NaLiTiCl6 in R-3 was studied in ML-r²SCAN+rVV10 shifted to the HSE06 gap, where its maximum theoretical PV efficiency for a 0.5-micrometer-thick absorber (direct absorption only) equals 1.5 %. Tl2SrCdCl6 in R-3 was studied in ML-r²SCAN+U+rVV10 shifted to the HSE06 gap, where its maximum theoretical PV efficiency for a 0.5-micrometer-thick absorber (direct absorption only) equals 0.0 %. Within ML-r²SCAN+rVV10 shifted to the HSE06 gap, Cd2Ge2Te3P in C2 is found to have a maximum theoretical PV efficiency for a 0.5-micrometer-thick absorber (direct absorption only) of 18.6 %. Within ML-r²SCAN+U shifted to the HSE06 gap, VSe2N6 in P4cc is found to have a maximum theoretical PV efficiency for a 0.5-micrometer-thick absorber (direct absorption only) of 12.5 %. Within ML-r²SCAN shifted to the HSE06 gap, ScCoAg4F10 in I4/mcm is found to have a maximum theoretical PV efficiency for a 0.5-micrometer-thick absorber (direct absorption only) of 21.4 %. Na4Ce3PuO12 in P1 was studied in ML-r²SCAN shifted to the HSE06 gap, where its maximum theoretical PV efficiency for a 0.5-micrometer-thick absorber (direct absorption only) equals 4.2 %. Sr6Nd2MnSe2O9 in Pmm2 was studied in ML-r²SCAN shifted to the HSE06 gap, where its maximum theoretical PV efficiency for a 0.5-micrometer-thick absorber (direct absorption only) equals 12.7 %. Within ML-r²SCAN+rVV10 shifted to the HSE06 gap, (Mo6H8N2)(Mo6I2F4) in P-1 is found to have a maximum theoretical PV efficiency for a 0.5-micrometer-thick absorber (direct absorption only) of 19.0 %. Cu2Sn3N3H3I2 in Cmc2_1 was studied in ML-r²SCAN shifted to the HSE06 gap, where its maximum theoretical PV efficiency for a 0.5-micrometer-thick absorber (direct absorption only) equals 23.4 %. Within ML-r²SCAN shifted to the HSE06 gap, KMgZn3P3 in Pmm2 is found to have a maximum theoretical PV efficiency for a 0.5-micrometer-thick absorber (direct absorption only) of 13.9 %. Within ML-r²SCAN+rVV10 shifted to the HSE06 gap, RbNaHgSe2 in Cmme is found to have a maximum theoretical PV efficiency for a 0.5-micrometer-thick absorber (direct absorption only) of 3.2 %. Within ML-r²SCAN+rVV10 shifted to the HSE06 gap, K2ReCl6 in Fm-3m is found to have a maximum theoretical PV efficiency for a 0.5-micrometer-thick absorber (direct absorption only) of 1.8 %. CsNF6 in I4_1 was studied in ML-r²SCAN shifted to the HSE06 gap, where its maximum theoretical PV efficiency for a 0.5-micrometer-thick absorber (direct absorption only) equals 0.0 %. Within ML-r²SCAN+rVV10 shifted to the HSE06 gap, C12H34N2Nd2O26As4 in P-1 is found to have a maximum theoretical PV efficiency for a 0.5-micrometer-thick absorber (direct absorption only) of 0.0 %. BaZnCsF6 in C2 was studied in ML-r²SCAN shifted to the HSE06 gap, where its maximum theoretical PV efficiency for a 0.5-micrometer-thick absorber (direct absorption only) equals 16.8 %. Within ML-r²SCAN shifted to the HSE06 gap, ordered ZnSe0.875S0.125 in F-43m is found to have a maximum theoretical PV efficiency for a 0.5-micrometer-thick absorber (direct absorption only) of 13.0 %. C11H18AuNO5 in P2_1 was studied in ML-r²SCAN+rVV10 shifted to the HSE06 gap, where its maximum theoretical PV efficiency for a 0.5-micrometer-thick absorber (direct absorption only) equals 0.1 %. Within ML-r²SCAN+rVV10 shifted to the HSE06 gap, C11H13O5 in P-1 is found to have a maximum theoretical PV efficiency for a 0.5-micrometer-thick absorber (direct absorption only) of 0.7 %. Within ML-r²SCAN+rVV10 shifted to the HSE06 gap, Ti3B5H5N5O8 in P-1 is found to have a maximum theoretical PV efficiency for a 0.5-micrometer-thick absorber (direct absorption only) of 5.7 %. Within ML-r²SCAN shifted to the HSE06 gap, CaAgScS3 in Cmcm is found to have a maximum theoretical PV efficiency for a 0.5-micrometer-thick absorber (direct absorption only) of 10.6 %. Cs4IrSbO6 in C2 was studied in ML-r²SCAN shifted to the HSE06 gap, where its maximum theoretical PV efficiency for a 0.5-micrometer-thick absorber (direct absorption only) equals 4.3 %. Within ML-r²SCAN+rVV10 shifted to the HSE06 gap, K2Sr3TlBiSb2 in P3m1 is found to have a maximum theoretical PV efficiency for a 0.5-micrometer-thick absorber (direct absorption only) of 17.6 %. Ba3Ga3SbSi2O14 in P321 was studied in ML-r²SCAN shifted to the HSE06 gap, where its maximum theoretical PV efficiency for a 0.5-micrometer-thick absorber (direct absorption only) equals 0.0 %. Within ML-r²SCAN+rVV10 shifted to the HSE06 gap, KTl(SH)2 in I4/m is found to have a maximum theoretical PV efficiency for a 0.5-micrometer-thick absorber (direct absorption only) of 3.9 %. Sr2PaTl2AtBr14 in P2/m was studied in ML-r²SCAN+rVV10 shifted to the HSE06 gap, where its maximum theoretical PV efficiency for a 0.5-micrometer-thick absorber (direct absorption only) equals 15.3 %. SbTePdS3O3 in P4 was studied in ML-r²SCAN shifted to the HSE06 gap, where its maximum theoretical PV efficiency for a 0.5-micrometer-thick absorber (direct absorption only) equals 23.7 %. Ba2NBr in R-3m was studied in ML-r²SCAN+rVV10 shifted to the HSE06 gap, where its maximum theoretical PV efficiency for a 0.5-micrometer-thick absorber (direct absorption only) equals 13.9 %. Within ML-r²SCAN shifted to the HSE06 gap+SOC, ScPaZr2O8 in I-4m2 is found to have a maximum theoretical PV efficiency for a 0.5-micrometer-thick absorber (direct absorption only) of 0.0 %. Sr2SnS3 in C2/c was studied in ML-r²SCAN shifted to the HSE06 gap+SOC, where its maximum theoretical PV efficiency for a 0.5-micrometer-thick absorber (direct absorption only) equals 14.2 %. MgNiSi4O10 in P4/ncc was studied in ML-r²SCAN+U shifted to the HSE06 gap, where its maximum theoretical PV efficiency for a 0.5-micrometer-thick absorber (direct absorption only) equals 0.0 %. Within ML-r²SCAN+rVV10 shifted to the HSE06 gap, TlSiAsO6 in P312 is found to have a maximum theoretical PV efficiency for a 0.5-micrometer-thick absorber (direct absorption only) of 2.2 %. Lu3Sc3B2WO15 in Cc was studied in ML-r²SCAN shifted to the HSE06 gap, where its maximum theoretical PV efficiency for a 0.5-micrometer-thick absorber (direct absorption only) equals 0.1 %.